Machine-learning estimates (not first-principles results):

[ML-r²SCAN with HSE06 band edges] Ruddlesden–Popper Ba3Zr2O7, hydrogen interstitial defect, at the chemical potential limit most favorable to the defect (remark: further charges may be stable): defect formation energy E^f for a mid-gap Fermi level = 0.64 eV
[ML-r²SCAN+rVV10 with HSE06 band edges] Y2TeS2 [I4_1md, no. 109], hydrogen interstitial defect, at the chemical potential limit most favorable to the defect (remark: further charges may be stable): defect formation energy E^f for a mid-gap Fermi level = 1.48 eV
[ML-r²SCAN+rVV10 with HSE06 band edges] Ca2AlGeP [P2_1/m, no. 11], aluminum vacancy, at the chemical potential limit most favorable to the defect (remark: further charges may be stable): defect formation energy E^f for a mid-gap Fermi level = 1.66 eV
[an ML model of the study of a defect (r²SCAN+rVV10, against HSE06's band edges)] ordered InAs0.75P0.25 [Pmm2, no. 25], hydrogen interstitial defect (remark: further charges may be stable): ΔH_f of the defect at E_F = E_VBM + E_g/2 in its most favorable growth limit = 1.38 eV
[ML-r²SCAN with HSE06 band edges] ordered Cd0.5Zn0.5S [P-4m2, no. 115], cadmium-on-zinc antisite defect, at the chemical potential limit most favorable to the defect (remark: further charges may be stable): defect formation energy E^f for a mid-gap Fermi level = 0.00 eV
[ML-r²SCAN with HSE06 band edges] ZrTa2O7 [R-3m, no. 166], oxygen vacancy, at the chemical potential limit most favorable to the defect (remark: further charges may be stable): defect formation energy E^f for a mid-gap Fermi level = -0.03 eV
[ML-r²SCAN+rVV10 with HSE06 band edges] ordered ZnTe0.5Se0.5 [P-4m2, no. 115], lithium substituting for zinc, at the chemical potential limit most favorable to the defect (remark: further charges may be stable): defect formation energy E^f for a mid-gap Fermi level = 0.00 eV
[ML-r²SCAN+rVV10 with HSE06 band edges] NaYOsH6 [F-43m, no. 216], hydrogen-on-osmium antisite defect, at the chemical potential limit most favorable to the defect (remark: further charges may be stable): defect formation energy E^f for a mid-gap Fermi level = 1.40 eV